Crystal & Space group & Method & Rigidity modulus [GPa] \\
\hline
KGd4Hg2TlCu16 & C2/m & ML-r2SCAN+rVV10 & 27.2 \\
FeGaAl₂Ca₂O₈ & R32 & ML-r2SCAN+U & 58 \\